Estimated by a model fitted to DFT

Crystal	Method	Separation work [J/m^2]
Ru (0001)/Ni₃Se₂ (101̄1)	surrogate r2SCAN+rVV10	2.56
Ag₂ZnSnS₄ (001)/Sr₂Sn (001)	surrogate r2SCAN+rVV10	1.38